ML estimates for known or invented materials.

| Crystal | Space group | System | Theory | Remark | Result |
|---|---|---|---|---|---|
| Ba2Sn5O9 | P-62c | - | ML-GW (G0W0 from r2SCAN) | - | estimated Eg 3.56 eV |
| Ru2TaIn | P4mm | (103) surface | ML-r2SCAN | - | work function Φ 4.47 eV |
| MgS₁₋ₓSeₓ (x = 0.8125)/ZnₓCd₁₋ₓTe (x = 0.4375) heterojunction grown on GaSb(110) | - | - | ML-HSE06+SOC | this method failed a lab check | conduction-band edge of Zn₀.₄₃₇₅Cd₀.₅₆₂₅Te above that of MgS₀.₁₈₇₅Se₀.₈₁₂₅ 0.09 eV |
| Cu₃As₂O₈ | P-1, #2 | at 300 K | ML-r2SCAN | - | monoisotopic lattice thermal conductivity 6.2 W/mK |
| monolayer GaTe on As(01-12) | - | - | ML-r2SCAN+rVV10 | - | rigid work of separation 0.28 J/m^2 |
| Y₃As₂Te | P-3m1, #164 | - | ML-r2SCAN+rVV10 | - | estimated Eg 0.00 eV |
| TaCo₂Ru | P4/mmm, #123 | - | ML-r2SCAN | - | modulus of rigidity (G) 109 GPa |
| Gd₃BiO₄Br₄ | Amm2, #38 | - | ML-r2SCAN+rVV10 | - | electron band mass 4.8 m0 |
| Se₀.₆₁Sb₀.₂₆As₀.₁₃ glass | - | - | ML-r2SCAN+D3 | a learned potential made the glass | ΔEf -0.12 eV atom⁻¹ |
| HgCdO₂(11-1) covered by LaBi(100) | - | - | ML-r2SCAN+rVV10 with HSE06 band edges | this method failed a lab check | n-type SBH -0.12 eV |
| Ti₂Cu₃–6H-SiC(000-1) interface | - | - | ML-r2SCAN | - | interfacial energy per unit area (γ_int) 1.10 J/m^2 |
| Y₄NiAl₁₂ | Im-3m, #229 | - | ML-r2SCAN | - | ωp 3.18 eV |